Surrogate-model predictions for materials that may not exist:

Within ML-DFT-r2SCAN, the (1 1 2) facet of CdO<sub>2</sub>Ra (P-1) is found to have an E<sub>vac</sub> − E<sub>VBM</sub> of 3.98 eV.
The (110) surface of Lu2O2(CO3) (Cmcm) was studied in ML-DFT-r2SCAN, where its E<sub>vac</sub> − E<sub>VBM</sub> equals 6.75 eV.
Within ML-DFT-r2SCAN, the (010) surface of LaBi3O6 (Pc) is found to have an E<sub>vac</sub> − E<sub>VBM</sub> of 5.07 eV.
The (01-15) surface of GaAl3As4 (R3m) was studied in ML-DFT-r2SCAN, where its E<sub>vac</sub> − E<sub>VBM</sub> equals 5.46 eV.
The (100) surface of CaAs2 (P21/c) was studied in ML-DFT-PBEsol, where its E<sub>vac</sub> − E<sub>VBM</sub> equals 3.17 eV.
The (0 1 1) facet of CsO<sub>6</sub>SbTe (Imma) was studied in ML-DFT-r2SCAN, where its E<sub>vac</sub> − E<sub>VBM</sub> equals 4.58 eV.
The (1 1 0) facet of Cs<sub>3</sub>Te<sub>2</sub> (P2<sub>1</sub>/m) was studied in ML-r²SCAN+rVV10, where its E<sub>vac</sub> − E<sub>VBM</sub> equals 2.81 eV.
Within ML-r²SCAN+rVV10, the (1 0 0) facet of Na<sub>2</sub>Te<sub>3</sub>Th (Pnma) is found to have an E<sub>vac</sub> − E<sub>VBM</sub> of 4.81 eV.